Q: What does ML-r²SCAN give for a neutral oxygen-site vacancy in tetragonal Mg15CaO16 [P4/mmm] (O-rich growth conditions)?
A: The defect formation enthalpy ΔHf is 7.12 eV.